Machine-learning estimates, not calculations

{"formula": "hexagonal AgCoO2 (10-10)/rhombohedral CuAlO2 (01-12) stack", "xc": "ML-predicted r2SCAN+rVV10", "W_sep [J/m²]": 1.47}
{"formula": "tetragonal ZnSnAs2 (100)/hexagonal CuAlO2 (10-10) stack", "xc": "ML-predicted r2SCAN+rVV10", "W_sep [J/m²]": 0.67}
{"formula": "orthorhombic SrCaGe (001)/trigonal Hf2N2S (0001) stack", "xc": "ML-predicted r2SCAN+rVV10", "W_sep [J/m²]": 1.03}
{"formula": "cubic Pd3Sn (100)/hexagonal Be (0001) stack", "xc": "ML-predicted r2SCAN+rVV10", "W_sep [J/m²]": 4.12}
{"formula": "Pm-3m BaMoO3(100) on R-3m KErS2(0001)", "xc": "ML-predicted r2SCAN+rVV10", "remark": "this method failed a lab check: work of separation", "W_sep [J/m²]": 0.53}
{"formula": "cubic TbAs (100)/tetragonal ZnSnP2 (100) stack", "xc": "ML-predicted r2SCAN+rVV10", "remark": "this method failed a lab check: work of separation", "W_sep [J/m²]": 0.66}
{"formula": "orthorhombic Cr3C2 (100)/orthorhombic CrB4 (100) stack", "xc": "ML-predicted r2SCAN+rVV10", "W_sep [J/m²]": 6.44}
{"formula": "hexagonal Hf (0001)/hexagonal MoS2 (0001) stack", "xc": "ML-predicted r2SCAN+rVV10", "remark": "this method failed a lab check: work of separation", "W_sep [J/m²]": 2.86}
{"formula": "cubic NbIr3 (100)/cubic HoHg (100) stack", "xc": "ML-predicted r2SCAN+rVV10", "W_sep [J/m²]": 4.43}
{"formula": "cubic YbIn (110)/cubic Mg2Si (111) stack", "xc": "ML-predicted r2SCAN+rVV10", "remark": "this method failed a lab check: work of separation", "W_sep [J/m²]": 1.26}
{"formula": "TiSi2 (010) [Fddd]/orthorhombic IrGe (101) stack", "xc": "ML-predicted r2SCAN+rVV10", "W_sep [J/m²]": 3.25}
{"formula": "monoclinic Ta2Se3 (10-1)/cubic Th (100) stack", "xc": "ML-predicted r2SCAN+rVV10", "W_sep [J/m²]": 1.66}
{"formula": "cubic Rh (111)/cubic SrMnO3 (111) stack", "xc": "ML-predicted r2SCAN+rVV10", "remark": "this method failed a lab check: work of separation", "W_sep [J/m²]": 2.29}
{"formula": "film of Rh (001) on fluorite-structured CoSi2 (110)", "xc": "ML-predicted r2SCAN+rVV10", "remark": "this method has passed no lab check, and failed one on pairs that react", "W_sep [J/m²]": 4.71}
{"formula": "cubic K3AuO (100)/tetragonal WO3 (001) stack", "xc": "ML-predicted r2SCAN+rVV10", "W_sep [J/m²]": 0.66}
{"formula": "cubic PaAs (100)/cubic ThN (100) stack", "xc": "ML-predicted r2SCAN+rVV10", "W_sep [J/m²]": 1.66}
{"formula": "Pbcn FeAl3Si2(100) on Ibam SiSe2(010)", "xc": "ML-predicted r2SCAN+rVV10", "remark": "this method failed a lab check: work of separation", "W_sep [J/m²]": 0.35}
{"formula": "Im-3m Ta(110) on P63/mmc Al5C3N(0001)", "xc": "ML-predicted r2SCAN+rVV10", "remark": "this method failed a lab check: work of separation", "W_sep [J/m²]": 2.18}
{"formula": "Pna21 CdP2(110) on Pnnm CaCl2(110)", "xc": "ML-predicted r2SCAN+rVV10", "W_sep [J/m²]": 0.32}
{"formula": "tetragonal SrWO4 (001)/tetragonal SrTiN2 (001) stack", "xc": "ML-predicted r2SCAN+rVV10", "W_sep [J/m²]": 0.84}
{"formula": "Pm-3n V3Sb(110) on Pm-3n V3Ge(100)", "xc": "ML-predicted r2SCAN+rVV10", "W_sep [J/m²]": 5.31}
{"formula": "I-4 Ti3Ge(110) on Fm-3m Na2Te(111)", "xc": "ML-predicted r2SCAN+rVV10", "remark": "this method failed a lab check: work of separation", "W_sep [J/m²]": 0.72}
{"formula": "P-31c Ti6O(0001) on Pm-3m NdZn(110)", "xc": "ML-predicted r2SCAN+rVV10", "W_sep [J/m²]": 2.95}
{"formula": "cubic Co2MnSn (110)/orthorhombic PtSi (101) stack", "xc": "ML-predicted r2SCAN+rVV10", "W_sep [J/m²]": 3.06}